Surrogate-model predictions

## hexagonal niobium nitride (10-10) with a LuRh2(100) overlayer
ML-r2SCAN+rVV10 results
work per unit area to separate the interface into two free surfaces: 2.8 J/m2

## P21/m PbTi3O7(001) on P63/mmc Li3P(0001)
ML-r2SCAN+rVV10 results
work per unit area to separate the interface into two free surfaces: 1.1 J/m2

## bismuth indate (100) with an indium phosphide (110) overlayer
ML-r2SCAN+rVV10 results
work per unit area to separate the interface into two free surfaces: 1.2 J/m2

## TiW(110) [bcc (110)] with a Ti8C5(01-12) overlayer
ML-r2SCAN+rVV10 results
work per unit area to separate the interface into two free surfaces: 3.9 J/m2